Estimated by a model fitted to DFT

Crystal & Theory & Remark & Result \\
\hline
Pm-3m YPd3(110) on C2/m Ga2O3(100) & ML-estimated r2SCAN+rVV10 & this method failed a lab check: work of separation & work of separation (WoS) 1.46 J/m² \\
Ta2Si(101) (CuAl2 type) with an In(101) overlayer & ML-estimated r2SCAN+rVV10 & this method has passed no lab check, and failed one on pairs that react & interfacial cleavage energy 2.25 J/m² \\
Cu(100) on top of Hf2Ge(112) & ML-estimated r2SCAN+rVV10 & - & work of separation (WoS) 3.28 J/m² \\
K2HgO2(001) on top of ZnSe(100) & ML-estimated r2SCAN+rVV10 & - & work of separation (WoS) 0.71 J/m² \\
Nb2AlC(10-10) on top of LiH(100) & ML-estimated r2SCAN+rVV10 & this method failed a lab check: work of separation & work of separation (WoS) 0.78 J/m² \\
SrMoO4(101) on top of Li2S(111) & ML-estimated r2SCAN+rVV10 & - & work of separation (WoS) 0.68 J/m² \\
NaMgF3(010) on top of MgCN2(01-12) & ML-estimated r2SCAN+rVV10 & - & work of separation (WoS) 0.82 J/m² \\
ErNiSb(110) on top of KCl(110) & ML-estimated r2SCAN+rVV10 & - & work of separation (WoS) 0.98 J/m² \\
Ru5Si3(010) on top of NbB2(11-20) & ML-estimated r2SCAN+rVV10 & - & work of separation (WoS) 4.29 J/m² \\
Mo2N(101) on top of NbAu2(10-11) & ML-estimated r2SCAN+rVV10 & - & work of separation (WoS) 4.08 J/m² \\
ScSe(100) on top of VIr3(111) & ML-estimated r2SCAN+rVV10 & - & work of separation (WoS) 2.56 J/m² \\
Pm-3m ScPd3(111) on Fm-3m Pb(111) & ML-estimated r2SCAN+rVV10 & - & work of separation (WoS) 2.19 J/m² \\
Zr5Te4(100) on top of ThTe(110) & ML-estimated r2SCAN+rVV10 & - & work of separation (WoS) 0.88 J/m² \\
VSi2(0001) (C40 type) with a Li(110) overlayer & ML-estimated r2SCAN+rVV10 & this method has passed no lab check, and failed one on pairs that react & interfacial cleavage energy 1.8 J/m² \\
tetragonal MoO2(001) on top of BaS3(001) & ML-estimated r2SCAN+rVV10 & this method failed a lab check: work of separation & work of separation (WoS) 1.32 J/m² \\
P63/mmc Cd(0001) on C2/m Zn2V2O7(110) & ML-estimated r2SCAN+rVV10 & this method failed a lab check: work of separation & work of separation (WoS) 0.59 J/m² \\
C2/m Ti8Se3(001) on P-3m1 Ni2In3(01-11) & ML-estimated r2SCAN+rVV10 & - & work of separation (WoS) 2.25 J/m² \\
LaBr3(11-20) on top of PtF4(010) & ML-estimated r2SCAN+rVV10 & - & work of separation (WoS) 0.66 J/m² \\
LiPd(10-10) on top of RbCaF3(100) & ML-estimated r2SCAN+rVV10 & this method failed a lab check: work of separation & work of separation (WoS) 0.81 J/m² \\
Pnma Ir3Si4(100) on Pbcn Mo2C(101) & ML-estimated r2SCAN+rVV10 & - & work of separation (WoS) 4.53 J/m² \\
Nb(110) on top of Cu(100) & ML-estimated r2SCAN+rVV10 & - & work of separation (WoS) 3.67 J/m² \\
Ta3Al2C(100) on top of K2PtCl4(001) & ML-estimated r2SCAN+rVV10 & this method failed a lab check: work of separation & work of separation (WoS) 1.8 J/m² \\
MgGeN2(120) on top of monoclinic BiVO4(110) & ML-estimated r2SCAN+rVV10 & - & work of separation (WoS) 1.54 J/m² \\
SrZnO2(001) on top of hexagonal GaN(11-20) & ML-estimated r2SCAN+rVV10 & - & work of separation (WoS) 1.63 J/m² \\